Learned estimates of DFT results for real and hypothetical materials (not simulated directly):

Formula & Symmetry & Method & Elastic tensor component C$_{44}$ [GPa] \\
\hline
Co$_{2}$HoSe$_{2}$ & No. 147 & ML-r2SCAN meta-GGA & 32.6 \\
Te6HfO12 & R-3 & ML-r2SCAN meta-GGA & 25.2 \\
RhTiRuO$_{6}$ & #163 & ML-r2SCAN meta-GGA & 129.8 \\
SrGa$_{2}$F$_{8}$ & #63 & ML-r2SCAN meta-GGA & 27.9 \\